Surrogate-model predictions

With estimated HSE06, we obtain for a vacant Ti site beside C substituting for O in rutile TiO2 a binding energy (positive if they attract) (C_O(+6) + v_Ti(0) → C_O–v_Ti(+6)) of 1.96 eV.
Calculations on the nearest-neighbour configuration of the Ga_Sc substitutional defect and the K_i defect in cubic Sc2O3 [Ia-3] with ML-predicted HSE06 yield a pair binding energy at total charge +2 of 0.21 eV.
With ML-estimated HSE06, we obtain for the Li_Ga-Te_As pair in zinc-blende GaAs a binding energy associated with Li_Ga(-1) + Te_As(+1) → Li_Ga–Te_As(0) of 0.77 eV.
Calculations on the 1NN complex of La on the In sublattice with the Cd_In substitutional defect in zinc-blende InP [F-43m] with ML-HSE06 yield a binding energy, neutral complex from neutral partners of 0.14 eV.
With estimated r2SCAN, we obtain for H substituting Si and migrating via a Si vacancy [+1] in SiC (3C) a kinetic barrier to long-range diffusion of 4.14 eV.
Calculations on Ge_i^+4 in ZnS [F-43m] (zinc-blende) with ML-estimated r2SCAN yield a rate-limiting migration barrier of 1.82 eV.
With ML-HSE06, we obtain for a nearest-neighbor pair of a Cu atom at an interstitial site and Li replacing a Ge atom in α-quartz GeO2 [P3121] a binding energy of the pair in charge state -1 of 3.38 eV.
With ML-estimated HSE06, we obtain for the Li_i-Mn_i pair in monoclinic ZrO2 (remark: shallow levels aren't counted) a position of the +5/+4 level above the VBM of 1.12 eV.
Calculations on the Fe_Si-O_i complex in α-quartz SiO2 with ML-estimated HSE06 (remark: shallow levels aren't counted) yield a +1/0 level relative to the VBM of 0.97 eV.
With surrogate HSE06, we obtain for Se on N's site next to Y on Ga's site in α-GaN a neutral-state association energy of -0.18 eV.
With surrogate HSE06, we obtain for Ag_i in charge state -1 in C (diamond-cubic) a rate-limiting migration barrier of 5.1 eV.
With ML-estimated HSE06, we obtain for the Mo_Al-P_Al pair in wurtzite AlN (remark: shallow levels aren't counted) an energy of the +4/+3 transition above the valence band top of 0.93 eV.
Calculations on N on O's site next to interstitial Co in tetragonal SrTiO3 with ML-estimated HSE06 (remark: shallow levels aren't counted) yield a ε(0/-1) above the valence band maximum of 3.38 eV.
Calculations on hafnium replacing an indium atom beside calcium in place of one indium atom in c-In2O3 with surrogate HSE06 yield a fixed-charge binding energy (q = +1) of 0.25 eV.
Calculations on a complex of a B_Ga substitution and Zr on the Ga site in β-Ga2O3 with surrogate HSE06 yield a binding energy for B_Ga(0) + Zr_Ga(+1) → B_Ga–Zr_Ga(+1) of 0.19 eV.
With ML-estimated HSE06, we obtain for Be on the Hf sublattice adjacent to Sr on the Hf sublattice in monoclinic HfO2 (remark: shallow levels aren't counted) a thermodynamic charge transition level (-2/-4) from the valence band of 2.41 eV.
With surrogate HSE06, we obtain for the Ti_Al substitutional defect and the Mo_Al substitutional defect on neighbouring sites in alpha-Al2O3 (remark: shallow levels aren't counted) a +4/+3 thermodynamic level (from VBM) of 1.16 eV.
Calculations on the Na_La-O_i complex in hexagonal La2O3 with ML-predicted HSE06 (remark: shallow levels aren't counted) yield a thermodynamic -2/-4 level above the valence band of 2.52 eV.
Calculations on a nearest-neighbor pair of Li substituting for B and substitutional Be on the B sublattice in bulk hexagonal BN with ML-estimated HSE06 yield a binding energy of the complex formed via Be_B(-1) + Li_B(-2) → Be_B–Li_B(-3) of -1.96 eV.
Calculations on the Cr_i-Cu_i pair in CaF2 [Fm-3m] with surrogate HSE06 yield a reaction energy gain for Cr_i(+2) + Cu_i(+2) → Cr_i–Cu_i(+4) of -1.11 eV.
With estimated HSE06, we obtain for calcium replacing a lanthanum atom next to a carbon atom at an interstitial site in rhombohedral perovskite LaAlO3 a binding energy with the Fermi level at mid-gap of 0.67 eV.
With estimated r2SCAN, we obtain for the Fe_Sn-V_Sn pair carrying total charge -5 in SnO2 (rutile) an energy barrier for diffusion (excluding formation) of 1.94 eV.
With estimated HSE06, we obtain for one Se atom in place of a host O atom directly beside Ti substituting for Y in bixbyite Y2O3 a stabilization energy of the pair in Se_O(0) + Ti_Y(0) → Se_O–Ti_Y(0) of 0.85 eV.
Calculations on the +1 state of the Mn interstitial in ZnSe [F-43m] (zinc-blende) with ML-predicted r2SCAN yield a migration enthalpy of 0.65 eV.
Calculations on the Li interstitial and Si at an interstitial site side by side in c-Si with ML-HSE06 (remark: shallow levels aren't counted) yield a E(+1/0) − E_VBM of 0.6 eV.
With ML-estimated HSE06, we obtain for a nearest-neighbor pair of interstitial cobalt and an As_Hf substitution in HfZrO4 [Pc] (an ordered alloy) a Fermi-level-dependent binding energy at the conduction band's bottom of 0.95 eV.
With ML-predicted HSE06, we obtain for Be substituting for Mg as a nearest neighbour of an extra K atom between lattice sites in periclase (MgO) (remark: shallow levels aren't counted) a transition level above valence band (+1/0) of 5.73 eV.
Calculations on Br_i [+1] in BAs (zinc-blende) with estimated r2SCAN yield a long-range migration barrier of 1.6 eV.
With ML-predicted HSE06, we obtain for a pair made of vanadium at an interstitial site and fluorine at an interstitial site in orthorhombic Si$_{2}$N$_{2}$O [Cmc2$_{1}$] an E$_{bind}$ (($\mathrm{F_{i}}$–$\mathrm{vanadium_{i}}$)$^{+1}$ formed from $\mathrm{F_{i}}^{-1}$ + $\mathrm{vanadium_{i}}^{+2}$, energy cost of separating the pair) of 2.48 eV.